Output of a DFT surrogate for materials that may not exist (not simulated directly):

GdLiNaIBr4 in Cmce
functional: ML-r2SCAN and r2SCAN+rVV10
ionic permittivity: 4.38